Estimated by a model fitted to DFT

ML-estimated r2SCAN+rVV10 predicts that Ag(111)/CaS(100) (remark: this method failed a lab check: work of separation) has a work of separation of 0.72 J/m².
ML-estimated r2SCAN+rVV10 predicts that HfTe3(001)/Li3N(10-10) (remark: this method failed a lab check: work of separation) has a work of separation of 0.76 J/m².
ML-estimated r2SCAN+rVV10 predicts that PbI2(0001)/cubic ZnS(111)A has a work of separation of 0.19 J/m².
ML-estimated r2SCAN+rVV10 gives Sc-ended ScB2(0001) covered by NiAl(110) (remark: this method has passed no lab check, and failed one on pairs that react) a work of separation of 3.26 J/m².
ML-estimated r2SCAN+rVV10 gives CdF2(110) covered by Al(111) (remark: this method failed a lab check: a work of adhesion's change between two substrates) a work of separation of 1.43 J/m².
ML-estimated r2SCAN+rVV10 predicts that P4/mmm TiAl(110) on Pm-3m FeRh(100) has a work of separation of 3.7 J/m².
ML-estimated r2SCAN+rVV10 predicts that Ti2AlN(0001)/ZrSi(010) has a work of separation of 4.56 J/m².
ML-estimated r2SCAN+rVV10 gives NbB(111)/Al(100) a work of separation of 3.67 J/m².
ML-estimated r2SCAN+rVV10 gives RbSmSe2(10-14)/RbErS2(10-11) a work of separation of 0.45 J/m².
ML-estimated r2SCAN+rVV10 gives I4/mcm W5Si3(100) on I4/mmm In(110) a work of separation of 2.25 J/m².
ML-estimated r2SCAN+rVV10 gives Im-3m V(110) on Fm-3m Na2S(110) (remark: this method failed a lab check: work of separation) a work of separation of 1.32 J/m².
ML-estimated r2SCAN+rVV10 predicts that V3Sb(110)/cubic ZrO2(110) (remark: this method failed a lab check: work of separation) has a work of separation of 3.12 J/m².
ML-estimated r2SCAN+rVV10 gives Ra(100)/rhombohedral LaAlO3(01-12) (remark: this method failed a lab check: work of separation) a work of separation of 1.68 J/m².
ML-estimated r2SCAN+rVV10 gives BaNb7O9(001)/rhombohedral CuAlO2(01-12) (remark: this method failed a lab check: work of separation) a work of separation of 1.24 J/m².
ML-estimated r2SCAN+rVV10 predicts that Ni3P(110)/Rh(111) has a work of separation of 3.51 J/m².
ML-estimated r2SCAN+rVV10 predicts that Gd2BiO2(001)/BiOI(001) (remark: this method failed a lab check: work of separation) has a work of separation of 1.58 J/m².
ML-estimated r2SCAN+rVV10 gives CoGa3(100)/Cu(110) a work of separation of 2.75 J/m².
ML-estimated r2SCAN+rVV10 predicts that C2/m HgCdO2(100) on Fm-3m SrS(100) has a work of separation of 0.75 J/m².
ML-estimated r2SCAN+rVV10 gives P6/mmm YbSi2(10-11) on P-6m2 TaN(11-20) a work of separation of 2.6 J/m².
ML-estimated r2SCAN+rVV10 predicts that Pd20Te7(01-12)/ScPt3(100) has a work of separation of 3.23 J/m².
ML-estimated r2SCAN+rVV10 gives Cu3Sn(001)/Li2O(111) (remark: this method failed a lab check: work of separation) a work of separation of 0.61 J/m².
ML-estimated r2SCAN+rVV10 predicts that Ta(110)/tetragonal HfO2(101) (remark: this method failed a lab check: work of separation) has a work of separation of 2.19 J/m².
ML-estimated r2SCAN+rVV10 predicts that CaTe(100)/Ca4As2O(001) has a work of separation of 1.06 J/m².
ML-estimated r2SCAN+rVV10 predicts that Pm-3n Nb3Ge(100) on F-43m GaAs(100) (remark: this method failed a lab check: work of separation) has a work of separation of 2.74 J/m².